However they are worded, all statements below give machine-learned estimates of the named method's results, not calculations or measurements. Some random noise has been added.

The ML-predicted DFT-HSE06 result for the pair binding energy (neutral charge states, negative if unbound) of the nearest-neighbour configuration of B on the Te sublattice and the S adatom in single-layer MoTe₂ is 2.42 eV.
ML-predicted DFT-r2SCAN | Ag at an interstitial site at the buried interface of LaH₂-covered Si (111) (remark: an idealized interface) | interface segregation energy | -0.59 eV
Q: What is the ML-predicted DFT-r2SCAN impurity-modified work of separation for the Sb (0001)/NiGe (011) stack with F at 0.56 monolayer coverage between the layers (remark: not checked against measurements)? A: about 0.4 J m-2.
The entry for the Mo (110)/rock salt-type TaN (001) stack with Zr at 1/3 monolayer coverage between the layers (remark: not checked against measurements) records the ML-predicted DFT-r2SCAN relaxed interfacial work of separation as 1.9 J m-2.
Method: ML-predicted DFT-HSE06; property: complex binding energy (positive = bound) for neutral pair from neutral constituents; structure: a defect pair of vanadium on a lattice site and interstitial H in germanium; value: 1.42 eV.
The solute segregation energy (energy with the dopant at its preferred interface site less that with it in the semiconductor) obtained with ML-predicted DFT-r2SCAN for one Pt atom in an interstitial position at the Si (100) face beneath a layer of LaPd₃ (remark: an idealized interface) is about -2.7 eV.
According to ML-predicted DFT-r2SCAN, the dopant segregation energy for Te at a site normally held by Si at the interface that Si (100) forms with a-Ta₀.₇Ga₀.₃O₂.₂ (remark: an idealized interface; a learned potential made the glass) equals -0.6 eV.
ML-predicted DFT-r2SCAN predicts the segregation energy for the Nb_i defect at the interface of Si (100) with an overlayer of NbCrN (remark: an idealized interface) to be about -2.8 eV.
As for the Sr-Sn pair (Sr_Ge–Sn_Si) in zinc-blende Si0.5Ge0.5 (F-43m, chemically ordered alloy), the binding energy (positive if they attract) (between neutral defects) with ML-predicted DFT-HSE06 comes out at 0.5 eV.
